Approximate values from a learned model for known or invented materials:

Q: What does ML-r²SCAN with HSE06 band edges give for interstitial Ge in ZnGeN2 [Pna21] (in the growth that favours it most) (remark: further charges may be stable)?
A: The midgap formation energy is 6.41 eV.

Task: estimate the ML-r²SCAN with HSE06 band edges result for an oxygen monovacancy (VO) in In2Ta4O11 [R-3c, #167] (growth conditions giving the lowest defect formation energy) (remark: further charges may be stable).
Answer: midgap formation energy 2.06 eV